Rough figures, taken from calculations and perturbed at random.

If approximate r2SCAN is used for diffusion of Ga-site Sc via Ga vacancies in zinc-blende GaAs (q=-3), the resulting ΔEm for 3D migration is 1.9 eV.
Density functional theory with approximate r²SCAN+rVV10 puts the separation work for R3m NiS(10-11) on R-3 MnTiO3(01-12) (remark: this method failed a lab check: work of separation) at about 1.12 J/m².
The approximate r²SCAN (VASP, relaxed) value of the ΔE_seg (bulk reference) for the Ga impurity occupying Ge site 11 in the amorphous Ti₀.₅₀Ge₀.₅₀ contact film on Ge (sample 1, neighbouring atoms: 8 Ti and 1 Ge) is about 0.22 eV.
The separation work obtained with approximate r²SCAN+rVV10 for ZrN(100) (Fm3̄m) on IrO₂(110) (P4₂/mnm) is 4.32 J/m².
According to approximate r²SCAN (Ansatz, on VASP's structure, k points: 4), the ΔE_seg (bulk reference) for the boron impurity occupying silicon site 1 in plane 4, surrounded by 4 Si, at an amorphous Ti₀.₅₀Si₀.₅₀ contact on silicon (sample 5) equals about -0.8 eV.
Note that the approximate r2SCAN binding energy of the complex for N_S (q = -1) + V_W (q = -2) → (N_S-V_W) (q = -3) (energy released on pairing) for N on the S site next to the W vacancy (N_S–V_W) in tungstenite (WS₂) (P6₃/mmc, No. 194) (remark: N_S–v_W(-3) may not be converged) is -1.17 eV.
The approximate HSE06 binding energy of the complex for C_O (q = -2) + Hᵢ (q = +1) → (C_O-Hᵢ) (q = -1) (energy released on pairing) for C on the O site next to the H interstitial (C_O–Hᵢ) in monoclinic ZrO₂ is about 1.88 eV.
Property: (2-/0) transition level above the valence band; system: Ga on the Al site next to an O self-interstitial (Ga_Al–Oᵢ) in α-Al₂O₃; approximate r2SCAN value: 4.0 eV.
Estimated conduction band offset ΔEc (positive if lower in InAs₀.₄₃₇₅Sb₀.₅₆₂₅) for the InAsSb (Sb content 56.25%)/In₀.₈₇₅Ga₀.₁₂₅As₀.₈₇₅Sb₀.₁₂₅ interface, pseudomorphic on GaSb(001) (remark: a layer has next to no gap) (approximate HSE06+SOC): about -0.2 eV.
Approximate HSE06 puts the binding energy of the complex for n-type limit, EF = Ec (energy released on pairing) for Al on the Ga site next to Hf on the Ga site (Al_Ga–Hf_Ga) in monoclinic Ga₂O₃ at -0.05 eV.
The (-/+) transition level above the valence band for the H interstitial (Hᵢ) in 3C-SiC, according to approximate r2SCAN, is about 1.01 eV.
The bulk-to-interface segregation energy ΔE_seg (In₀.₅Ga₀.₅As bulk reference) that approximate HSE06 assigns to O in place of As or P at the interface of In0.5Ga0.5As on InP(001) (1.43×10¹⁴ per cm²) is about -0.21 eV.
Approximate r2SCAN predicts the (2-/-) double acceptor level above the valence band for Be on B's site next to C on N's site in h-BN (P63/mmc) to be about 3.2 eV.
For the (+/2+) double donor level below the conduction band for Ca on the Hf site next to the Cu interstitial (Ca_Hf–Cuᵢ) in monoclinic HfO₂, the approximate HSE06 value is about 5.44 eV.
The energy of segregation from the germanium interior to the interface obtained with approximate HSE06 for Li_i at the Si₀.₅Ge₀.₅/Ge(001) heterointerface (areal density 1.55 × 10¹⁴ cm⁻²) (remark: the alloy is an ordered stand-in) is -0.08 eV.
